Values estimated by a neural network for materials that may not exist:

* Ga14AlVO24 (P1): ML-r2SCAN average electron effective mass 0.34 m_0
* Tl3Sr2NpS6 (C2/m): ML-r2SCAN+rVV10 average electron effective mass 6.4 m_0
* AgZrBr5 (C2/c): ML-r2SCAN+rVV10 average electron effective mass 1.89 m_0
* Ca2Cd3Se5 (I-4m2): ML-r2SCAN+rVV10 average electron effective mass 0.223 m_0
* ordered ScAsSe2.25S0.75 (P21/c): ML-r2SCAN+rVV10 average electron effective mass 0.60 m_0
* Bi10Te2Se3S5I10 (P63): ML-r2SCAN+rVV10 average electron effective mass 0.46 m_0
* Sn4(CO3)I6·H2O (P21/m): ML-r2SCAN+rVV10 average electron effective mass 0.62 m_0
* BaGeOS (Pbcm): ML-r2SCAN average electron effective mass 0.77 m_0
* KTeBr7 (P1): ML-r2SCAN+U+rVV10 average electron effective mass 1.13 m_0
* K7LiSN2O10 (P-1): ML-r2SCAN+rVV10 average electron effective mass 8.4 m_0
* Na2Mg(SO4)2·4H2O (P21/c): ML-r2SCAN average electron effective mass 0.53 m_0
* Fr2AgPS4 (P-1): ML-r2SCAN+rVV10 average electron effective mass 0.72 m_0
* K2Ca(SeO3)2 (R-3m): ML-r2SCAN average electron effective mass 2.23 m_0
* NiSb3O6 (P2/c): ML-r2SCAN+U average electron effective mass 2.15 m_0
* Rb3Al3Sb2Se8O25 (Aea2): ML-r2SCAN average electron effective mass 2.77 m_0
* Sr2AlTaO6 (Fm-3m): ML-r2SCAN+U average electron effective mass 1.02 m_0